Surrogate-model predictions

estimated r2SCAN+rVV10 gives Pmn21 Cu2MgSiS4(010) on P-3m1 Li2CeP2(0001) an interfacial work of separation of 0.5 J/m^2.
estimated r2SCAN+rVV10 gives Fm-3m Cu(110) on P63/m Ti3Se4(10-10) an interfacial work of separation of 1.7 J/m^2.
estimated r2SCAN+rVV10 predicts that the interface between Nb(110) and TiAl-terminated Ti₃AlN(001) (antiperovskite type) (remark: this method has passed no lab check, and failed one on pairs that react) has an interfacial work of separation of 3.5 J/m^2.
estimated r2SCAN+rVV10 predicts that P4/nmm LaOF(100)/C2/m Ga₂O₃(100) has an interfacial work of separation of 1.1 J/m^2.
estimated r2SCAN+rVV10 predicts that Cmcm BaZnOS(110)/Pnma CaH₂(001) has an interfacial work of separation of 1.4 J/m^2.
estimated r2SCAN+rVV10 predicts that Fm-3m LuS(100) on Fm-3m LaSb(100) has an interfacial work of separation of 0.8 J/m^2.
estimated r2SCAN+rVV10 predicts that P4̄2₁c Pd₄Se(001)/Fm3̄m BaF₂(111) (remark: this method failed a lab check: work of separation) has an interfacial work of separation of 0.7 J/m^2.
estimated r2SCAN+rVV10 gives I4/mcm TiSb₂(110)/F4̄3m GaP(110) (remark: this method failed a lab check: work of separation) an interfacial work of separation of 1 J/m^2.
estimated r2SCAN+rVV10 gives Cmcm TiSi₂(021)/I4̄2d CuInSe₂(101) (remark: this method failed a lab check: work of separation) an interfacial work of separation of 1.2 J/m^2.
estimated r2SCAN+rVV10 gives Pna2₁ CdP₂(010)/R3̄c RhF₃(011̄2) an interfacial work of separation of 1.3 J/m^2.
estimated r2SCAN+rVV10 gives P4̄m2 Ga₂AsP(100) [zincblende (110)]/Pnma Ca₃SiO(100) an interfacial work of separation of 1.4 J/m^2.
estimated r2SCAN+rVV10 predicts that P2₁3 PdGa(110)/Pm3̄m YMg(110) has an interfacial work of separation of 2.9 J/m^2.
estimated r2SCAN+rVV10 gives Fm3̄m Ir(100)/P6̄m2 ZrTe(112̄0) an interfacial work of separation of 3.7 J/m^2.
estimated r2SCAN+rVV10 gives Pm-3m TmIn3(110) on Pnnm PtO2(110) (remark: this method failed a lab check: work of separation) an interfacial work of separation of 3.9 J/m^2.
estimated r2SCAN+rVV10 predicts that the interface between CuZn(110) and V-terminated V₂AlC(0001) (211 MAX type) (remark: this method has passed no lab check, and failed one on pairs that react) has an interfacial work of separation of 4.1 J/m^2.
estimated r2SCAN+rVV10 predicts that P3̄m1 Nd₂O₃(0001)/Fm3̄m BaO(100) has an interfacial work of separation of 0.7 J/m^2.
estimated r2SCAN+rVV10 gives P6₃22 Ni₃N(0001)/F4̄3m AlSb(111)B (remark: this method failed a lab check: work of separation) an interfacial work of separation of 2.9 J/m^2.
estimated r2SCAN+rVV10 gives P63/mmc Ti2AlC(0001) on R-3m TlErS2(0001) (remark: this method failed a lab check: work of separation) an interfacial work of separation of 1.4 J/m^2.
estimated r2SCAN+rVV10 predicts that P6₃/mcm Sc₅Si₃(0001)/I4/mcm TlInSe₂(100) (remark: this method failed a lab check: work of separation) has an interfacial work of separation of 1.9 J/m^2.
estimated r2SCAN+rVV10 gives Fm3̄m Co₂MnGa(111)/Pm3̄m Ti₃AlN(100) an interfacial work of separation of 4.4 J/m^2.
estimated r2SCAN+rVV10 gives P6₃/mmc Be(101̄0)/Fm3̄m HfO₂(111) (remark: this method failed a lab check: work of separation) an interfacial work of separation of 1 J/m^2.
estimated r2SCAN+rVV10 predicts that the interface between Co(0001) and TiB(101) (FeB type) (remark: this method has passed no lab check, and failed one on pairs that react) has an interfacial work of separation of 3.9 J/m^2.
estimated r2SCAN+rVV10 gives Fm-3m PbS(100) on Fm-3m RbCl(100) an interfacial work of separation of 0.2 J/m^2.
estimated r2SCAN+rVV10 predicts that F4̄3m AlSb(110)/Pnma SrTa₂O₆(001) has an interfacial work of separation of 0.6 J/m^2.